## tetragonal HgZnS2 (space group P-4m2), F dopant on a S site (FS), growth conditions giving the lowest defect formation energy
ML-r2SCAN with HSE06 band edges results
remark: further charges may be stable
defect formation energy E^f for a mid-gap Fermi level: 0.62 eV